A fitted model's guesses for known or invented materials

Calculations on 1L Bi2Se3 on an IrO2(110) electrode with ML-r2SCAN+rVV10 with HSE06 band edges (remark: this method failed a lab check) yield a φBn of -0.23 eV.
Calculations on SnAg2Cl4 (Fmm2) with ML-r2SCAN+rVV10 yield an electron effective mass m* of 0.71 m_e.
With ML-r2SCAN, we obtain for Hf3CaN4 (P6_3/mmc) an unscreened plasma frequency of 4.68 eV.
Calculations on a-C0.38H0.32Si0.3 (mass density 2.325 g cm⁻³) with ML-r2SCAN (remark: a learned potential made the glass) yield a static k value of 7.7.
With ML-r2SCAN+rVV10, we obtain for 1L phosphorene on a CoSi2(111) electrode an unrelaxed work of separation W_sep of 1.28 J/m^2.
Calculations on interstitial Li in SrS (F-43m) (in the growth that favours it most) with ML-r2SCAN with HSE06 band edges (remark: further charges may be stable) yield a defect formation energy E^f for a mid-gap Fermi level of -0.68 eV.
With ML-r2SCAN, we obtain for AlRh6Cr5 (Immm) an unscreened plasma frequency of 2.86 eV.
Calculations on TaCu3Se3S (R3m) (at 300 K) with ML-r2SCAN yield a κ_lat without phonon-isotope scattering of 5.0 W m⁻¹ K⁻¹.